Note: every value here is a machine-learned estimate of the named method's result; none was calculated or measured. Some random noise has been added.

System: a complex of barium incorporated on the strontium sublattice and a sodium interstitial defect (Ba_{Sr}–Naᵢ) in tetragonal SrTiO₃; functional: ML-predicted HSE06; binding energy (positive if they attract) (between neutral defects): about 0.87 eV.
Based on ML-predicted r2SCAN, the work of separation for In(101)/CeO2(111) with a sheet density of 5.6e14 P atoms per cm² between film and substrate (remark: not checked against measurements) is estimated at 0.8 J/m2.
For the Na_i defect at the interface that SiGe(110) forms with ZrGe2 (remark: an idealized interface), we find the ML-predicted r2SCAN solute segregation energy (energy with the dopant at its preferred interface site less that with it in the semiconductor) to be about -2.1 eV.
When the vacancy-centred C4V cluster in diamond cubic Si (Fd-3m) after capturing the Ag_i defect (remark: all defects neutral) is treated with ML-predicted HSE06, the incremental interstitial binding energy is about 3.7 eV.
Method: ML-predicted r2SCAN; property: segregation energy (energy change on moving the dopant from inside the semiconductor to its most stable interface site); structure: an interface between TiAl and SiGe(110) containing S substituting for Si (remark: an idealized interface); value: -2.3 eV.
Going by ML-predicted r2SCAN+rVV10, the interfacial work of separation (both surfaces relaxed, impurity retained by the one that binds it more strongly) for the interface between Al3Sc(111) and WSi2(001) containing N impurities at 6.1e14 cm⁻² (remark: this method has passed no lab check, and failed one on pairs that react) should be 2.6 J/m2.
We consider a defect pair of In-site vanadium and a P vacancy defect in zinc-blende InP, for which the ML-predicted HSE06 pair binding energy for neutral pair from neutral constituents (positive = bound) is about 0.96 eV.
The predicted interfacial dopant segregation energy for the Zr_i defect at an interface site in the Pt7Cu/SiGe(110) stack (remark: an idealized interface), using ML-predicted r2SCAN, is about -3.69 eV.
The ML-predicted HSE06 result for the binding energy Eb for neutral pair from neutral constituents (energy released on pairing) of the Cd_Be–Fe_Be center in wurtzite BeO is 0.8 eV.
Our ML-predicted HSE06 estimate of the association energy (neutral defects, positive means attraction) for a cobalt–tantalum defect pair (Co(Ge)–Ta(Ge)) in Ge is about 1.7 eV.
